Estimated by a model fitted to DFT

ML-predicted r2SCAN+rVV10 gives P6222 NbSi2(0001) on Pm-3m ScPt3(111) an ideal work of separation of 4.39 J m⁻².
ML-predicted r2SCAN+rVV10 predicts that Pnma Sb2S3(100) on Pnma SrTa2O6(100) has an ideal work of separation of 0.57 J m⁻².
ML-predicted r2SCAN+rVV10 predicts that orthorhombic HfTe5(021) covered by bcc Nb(110) has an ideal work of separation of 2.15 J m⁻².
ML-predicted r2SCAN+rVV10 predicts that Pnma Ni3B(010) on P-3m1 Sc2C(0001) has an ideal work of separation of 4.08 J m⁻².
ML-predicted r2SCAN+rVV10 gives scheelite CaWO4(001) covered by orthorhombic antiperovskite Ba3GeO(010) an ideal work of separation of 0.93 J m⁻².
ML-predicted r2SCAN+rVV10 predicts that P4/nmm ZrSiS(001) on I-4 ZnAl2Se4(001) (remark: this method failed a lab check: work of separation) has an ideal work of separation of 0.28 J m⁻².
ML-predicted r2SCAN+rVV10 gives PbFCl-type NdSF(001) covered by hexagonal NbAu2(10-10) (remark: this method failed a lab check: work of separation) an ideal work of separation of 2.22 J m⁻².
ML-predicted r2SCAN+rVV10 predicts that monoclinic Gd3BiO3(100) covered by tetragonal Ta2B(101) (remark: this method failed a lab check: work of separation) has an ideal work of separation of 2.91 J m⁻².
ML-predicted r2SCAN+rVV10 predicts that orthorhombic V3B4(112) covered by bcc Na(100) has an ideal work of separation of 1.19 J m⁻².
ML-predicted r2SCAN+rVV10 predicts that Pm-3m HoMg(100) on Im-3m W(111) has an ideal work of separation of 3.68 J m⁻².
ML-predicted r2SCAN+rVV10 gives La(111) on Si3N4(10−10) (β-silicon nitride structure) (remark: this method failed its lab check) an ideal work of separation of 2.61 J m⁻².
ML-predicted r2SCAN+rVV10 predicts that rhombohedral RbTbSe2(10-14) covered by α-BiNbO4(100) has an ideal work of separation of 0.77 J m⁻².
ML-predicted r2SCAN+rVV10 gives Fm-3m Cu(110) on Fd-3m MgSc2S4(110) (remark: this method failed a lab check: work of separation) an ideal work of separation of 1.26 J m⁻².
ML-predicted r2SCAN+rVV10 predicts that Ce(001) on Al-ended Nb2AlC(0001) (211 MAX structure) (remark: this method has passed no lab check, and failed one on pairs that react) has an ideal work of separation of 2.66 J m⁻².
ML-predicted r2SCAN+rVV10 gives orthorhombic TlAgTe(101) covered by rhombohedral B13C2(0001) (remark: this method failed a lab check: work of separation) an ideal work of separation of 1.32 J m⁻².
ML-predicted r2SCAN+rVV10 predicts that wurtzite CuI(11-20) covered by B2 YAg(100) (remark: this method failed a lab check: work of separation) has an ideal work of separation of 1.82 J m⁻².
ML-predicted r2SCAN+rVV10 gives trigonal SiO2(10-11) covered by orthorhombic CaTiO3(100) an ideal work of separation of 1.99 J m⁻².
ML-predicted r2SCAN+rVV10 gives Pnma SrH2(001) on Pmn21 Cu3PSe4(010) an ideal work of separation of 1.14 J m⁻².
ML-predicted r2SCAN+rVV10 gives orthorhombic KNbO3(100) covered by tetragonal Ba2CaWO6(110) an ideal work of separation of 0.94 J m⁻².
ML-predicted r2SCAN+rVV10 gives tetragonal Zr3Te(110) covered by tetragonal TiAl3(001) an ideal work of separation of 3.76 J m⁻².
ML-predicted r2SCAN+rVV10 gives cubic BaSe(100) covered by cubic LaSn3(110) (remark: this method failed a lab check: work of separation) an ideal work of separation of 0.67 J m⁻².
ML-predicted r2SCAN+rVV10 predicts that trigonal TiSe2(0001) covered by monoclinic CuAl(001) has an ideal work of separation of 1.06 J m⁻².
ML-predicted r2SCAN+rVV10 predicts that Li(110) on top of zinc blende-type SiC(110) (remark: this method failed its lab check) has an ideal work of separation of 2.27 J m⁻².
ML-predicted r2SCAN+rVV10 gives tetragonal MnAl(001) covered by hexagonal VB2(10-12) an ideal work of separation of 4.47 J m⁻².
ML-predicted r2SCAN+rVV10 predicts that rock-salt TbAs(100) covered by D8m V5Si3(100) has an ideal work of separation of 2.55 J m⁻².
ML-predicted r2SCAN+rVV10 predicts that cubic ZrRh3(111) covered by L12 HfIr3(111) has an ideal work of separation of 5.79 J m⁻².
ML-predicted r2SCAN+rVV10 gives hexagonal SrAg5(0001) covered by tetragonal CoPt(100) an ideal work of separation of 2.73 J m⁻².
ML-predicted r2SCAN+rVV10 predicts that Fm-3m ScSb(100) on P63/mmc Mg(0001) has an ideal work of separation of 1.04 J m⁻².
ML-predicted r2SCAN+rVV10 predicts that anti-Ruddlesden-Popper Ca4P2O(001) covered by cubic ScPt3(100) (remark: this method failed a lab check: work of separation) has an ideal work of separation of 1.98 J m⁻².
ML-predicted r2SCAN+rVV10 predicts that cubic HfN(100) covered by orthorhombic V3B4(110) has an ideal work of separation of 2.76 J m⁻².
ML-predicted r2SCAN+rVV10 gives orthorhombic IrSi(011) covered by CsCl-type HoHg(111) an ideal work of separation of 3.13 J m⁻².
ML-predicted r2SCAN+rVV10 predicts that P63/mmc PtSn(10-11) on Pm-3m PrCd(110) has an ideal work of separation of 2.73 J m⁻².